Estimates from a network trained on simulations

Calculations on SrTiN2(001) grown on CaMg2Bi2(0001), coincidence cell 2 with ML-r2SCAN+rVV10 with HSE06 band edges yield a VBO (SrTiN2 relative to CaMg2Bi2) of -1.84 eV.
With ML-r2SCAN+rVV10 with HSE06 band edges, we obtain for P42/mnm TiO2(100) on Fd-3m Ge(110) a VBO (TiO2 relative to Ge) of -2.99 eV.
Calculations on SnS(100) grown on BaTiSe3(210) (P4mm) with ML-r2SCAN+rVV10 with HSE06 band edges yield a VBO (SnS relative to BaTiSe3) of 0.36 eV.
With ML-r2SCAN+rVV10 with HSE06 band edges, we obtain for P21/c XeF3(10-1) on F-43m GaSb(110) a VBO (XeF3 relative to GaSb) of -2.50 eV.
Calculations on AlGa3N4(010) [wurtzite (11-20)] grown on CuBSe2(110) with ML-r2SCAN+rVV10 with HSE06 band edges yield a VBO (AlGa3N4 relative to CuBSe2) of -1.48 eV.
With ML-r2SCAN+rVV10 with HSE06 band edges, we obtain for Sb2S3(100) grown on WS2(0001) a VBO (Sb2S3 relative to WS2) of -0.33 eV.
With ML-r2SCAN+rVV10 with HSE06 band edges, we obtain for MgF2(110) grown on BeSe(111)B, coincidence cell 3 a VBO (MgF2 relative to BeSe) of -5.81 eV.
With ML-r2SCAN+rVV10 with HSE06 band edges, we obtain for NaInS2(10-11) grown on Sr3Sn2O7(100) a VBO (NaInS2 relative to Sr3Sn2O7) of 0.20 eV.
With ML-r2SCAN+rVV10 with HSE06 band edges, we obtain for MgV2O6(001) grown on Bi2Te3(0001) a VBO (MgV2O6 relative to Bi2Te3) of -2.51 eV.
Calculations on P-62m SrP(10-10) on Pm-3m BaSnO3(110), fit 2 with ML-r2SCAN+rVV10 with HSE06 band edges yield a VBO (SrP relative to BaSnO3) of 2.78 eV.
Calculations on La2O2Se(0001) grown on PbTe(110), coincidence cell 2 with ML-r2SCAN+rVV10 with HSE06 band edges yield a VBO (La2O2Se relative to PbTe) of -0.72 eV.
With ML-r2SCAN+rVV10 with HSE06 band edges, we obtain for BeSiN2(010) grown on AgAlTe2(110) a VBO (BeSiN2 relative to AgAlTe2) of -2.19 eV.